compound; symmetry; system; method; remark; result
PdSb; P63/mmc; (10-12) surface; ML-DFT-r2SCAN; -; work function 4.68 eV
tetragonal K8Mg3Ti2Ga2P2; P4/mmm; -; ML-DFT-r2SCAN; -; formation energy -0.25 eV/atom
monoclinic Ba2La2H2V2O11; P21/m; -; ML-DFT-r2SCAN; -; effective mass of electrons 8.3 m_e
Ag2GeTe3; Pna21; interstitial Li; an ML model of the study of a defect (r2SCAN, against HSE06's band edges); further charges may be stable; defect formation energy (DFE) with E_F at the center of the band gap, under defect-favoring growth conditions 0.59 eV
D03 FeCo3; -; -; ML-DFT-r2SCAN; without LO-TO splitting; ω_max(Γ) 276 cm^-1
Ir(100)/monolayer antimonene; -; -; ML-r2SCAN+rVV10; -; unrelaxed work of adhesion 2.55 J m⁻²
trigonal CaMg2Bi2(10-11)/cubic Cu3VS4(110) heterojunction; -; -; ML-r2SCAN+rVV10 with HSE06 band edges; -; VBO (CaMg2Bi2 − Cu3VS4) 1.80 eV
Ga0.875In0.125As/In0.4375Ga0.5625As0.4375P0.5625 interface, (001) orientation, at the in-plane lattice constant of InP; -; -; ML-HSE06 + spin-orbit coupling; this method failed a lab check; CBO (In0.4375Ga0.5625As0.4375P0.5625 − In0.125Ga0.875As) 0.19 eV